Output of a DFT surrogate for real and hypothetical materials:

formula & method & remark & CBO (second layer − the first layer) [eV] \\
\hline
β-AlxIn1−xGaO3 (x = 0.5)–β-(AlxGa1−x)2O3 (x = 0.625) heterointerface, (010) orientation, at the in-plane lattice constant of β-Al0.75In0.25GaO3 & an ML model of a dielectric-dependent hybrid+SOC & this method failed a lab check & 1.41 \\